Formula  Space group  Functional  Result
Rh₅Pt₃  P4/mmm, #123  ML-DFT-r2SCAN  daylight transmission at 10 nm thickness 12 %
Sc₁₇SnB₃₆  R-3m, #166  ML-DFT-r2SCAN  resistivity scaling figure of merit ρλ for the best axis 16 ×10⁻¹⁶ Ω m²
La₃Ni₄Ga₂  C2/m, #12  ML-DFT-r2SCAN  Young's modulus (Y) 56 GPa
Sc₄IrAg₃  P4/mmm, #123  ML-DFT-r2SCAN  bulk modulus −V(∂P/∂V) 103 GPa
Sr₂CaRh  Pnma, #62  ML-r2SCAN+rVV10  transverse sound velocity 1.9 km/s
Mg₂MnZn₃Co₉  I4/mcm, #140  ML-DFT-r2SCAN  degree of transport spin polarisation 76 %
CaCu₃Cr₂Sb₂O₁₂  Pn-3, #201  ML-r2SCAN+U  longitudinal sound velocity 7.6 km/s
Na₄La₉Sc₂F₃  C2/m, #12  ML-DFT-r2SCAN  ρλ 41 ×10⁻¹⁶ Ω m²